rhombohedral MoS2 (0001)/orthorhombic AgCu2PS4 (010) by ML-r2SCAN+rVV10 (remark: this method failed a lab check) → work of separation 0.30 J/m²
GeSeS [P21/c, monoclinic], N at the S position (NS) by ML-r2SCAN+rVV10 with HSE06 band edges (remark: further charges may be stable) → transition level above valence band (0/-1) 0.96 eV
BaSnO3/Ba0.5Ca0.5SnO3 on BiInO3(001) by an ML model of a dielectric-dependent hybrid+SOC (remark: this method failed a lab check) → hole barrier from the first layer into the second 0.10 eV
β-In0.25Ga1.75O3/β-Al1.5Ga0.5O3 on β-Ga2O3(001) by an ML model of a dielectric-dependent hybrid+SOC (remark: this method failed a lab check) → electron barrier from the first layer into the second 1.42 eV
Ga3AlN4 [Immm, orthorhombic] by ML-r²SCAN → bulk modulus 229 GPa
BaCu3ScGaO7 [P63mc, hexagonal] by ML-r²SCAN → electronic permittivity 5.03
Ca2GeO4 [P21/c, monoclinic], Ca self-interstitial (Ca_i) by ML-HSE (remark: further charges may be stable) → transition level above valence band (+1/0) 4.75 eV
CuAl3P2Se2 [P-4m2, tetragonal], Eu at the Cu position (EuCu), at the defect's most favorable μ limit by ML-r2SCAN with HSE06 band edges (remark: further charges may be stable) → formation energy with Fermi level in mid gap 2.43 eV
K6Co7Bi3S9O6 [P-1, triclinic] by ML-r2SCAN+U → mean electron mass 8.1 electron masses
MnP3O9 [P-1, triclinic] by ML-r2SCAN+U → hole mass 12.3 m_e
tetragonal Pd4S (001)/hexagonal MoSe2 (0001) by ML-r2SCAN+rVV10 (remark: this method failed a lab check) → work of separation 1.38 J/m²
Cr (110)–ZnO (11−20) interface by ML-r2SCAN+rVV10 with HSE06 band edges → electron barrier -0.31 eV
La2Ni3 on Ge(110) by ML-r2SCAN with HSE06 band edges (remark: this method failed a lab check) → electron barrier 0.64 eV
interface of La0.5Y0.5Al0.25Sc0.75O3 with BaSn0.25Ti0.75O3 on a (001) SrTiO3 substrate by an ML model of a dielectric-dependent hybrid+SOC (remark: this method failed a lab check) → hole barrier from the first layer into the second 0.04 eV
W alloyed with Sb (T = 750 K) by ML-r²SCAN → free energy of segregation to grain boundaries -1.82 eV
Ag3NbSe4(100) surface [P-43m, cubic], from the bulk band edges by ML-HSE → ionization potential 4.86 eV
BaCuMnSe3(111) surface [Cmcm, orthorhombic] by ML-r2SCAN+rVV10 → work function 4.58 eV
Ta2Sb3As3S4 [P-6, hexagonal] by ML-r2SCAN+D4 → predicted band gap 0.00 eV
monoclinic Pd5B2 (100)/cubic AlSb (100) stack, lattice match 2 by ML-r2SCAN+rVV10 with HSE06 band edges (remark: this method failed a lab check) → electron barrier 1.12 eV
SnSi2N4 [P-42m, tetragonal] by ML-r²SCAN (remark: without LO-TO splitting) → top optical phonon 962 cm⁻¹
amorphous Zr40Au33Ba18Nb9 oxide by ML-r2SCAN with HSE06's shift (remark: a learned potential made the glass; this method failed a lab check) → predicted Tauc gap 3.79 eV
Ag3Sn/Al2O3 by ML-r²SCAN (remark: a learned potential made the glass; this method failed a lab check) → effective work function 4.18 eV
Ba3WO6(21-34) surface [R-3, rhombohedral], from the bulk band edges by ML-r²SCAN → ionization potential 4.28 eV
InNbF6 [P1, triclinic] by ML-r²SCAN → energy of formation -3.02 eV per atom